1. Zr3CrSi4C2N13 [P63/mmc]: ML-r2SCAN+rVV10 E_coh per atom 6.34 eV/atom
2. KSr2Ga9Pd2 [Immm]: ML-r²SCAN E_coh per atom 3.19 eV/atom
3. PdGaO4 [Cmmm]: ML-r²SCAN E_coh per atom 4.03 eV/atom
4. TiGe [Immm]: ML-r²SCAN E_coh per atom 4.84 eV/atom
5. Fe3Rh2Ge3 [Pmmm]: ML-r²SCAN E_coh per atom 4.72 eV/atom
6. Hf2Ni2Pd [Immm]: ML-r²SCAN E_coh per atom 5.77 eV/atom
7. S30H26F8P4O2 [P-1]: ML-r2SCAN+rVV10 E_coh per atom 3.29 eV/atom
8. SnKB2 [I-4m2]: ML-r²SCAN E_coh per atom 4.04 eV/atom
9. Sr2AlGeOs2O10 [P43212]: ML-r²SCAN E_coh per atom 5.64 eV/atom
10. Al2Ir9Ge [P4/mmm]: ML-r²SCAN E_coh per atom 6.55 eV/atom
11. CuPd4 [I4/mmm]: ML-r²SCAN E_coh per atom 4.11 eV/atom
12. Ga2In2GeSiAs4 [Imm2]: ML-r2SCAN+rVV10 E_coh per atom 3.53 eV/atom
13. CuRhHf4 [Cmmm]: ML-r2SCAN+rVV10 E_coh per atom 6.52 eV/atom
14. LaY2Cu3 [P4/mmm]: ML-r²SCAN E_coh per atom 4.17 eV/atom
15. Ti2CaGeP [I4mm]: ML-r²SCAN E_coh per atom 4.66 eV/atom
16. Bi3Lu3YLi9S15 [P21/c]: ML-r²SCAN E_coh per atom 4.20 eV/atom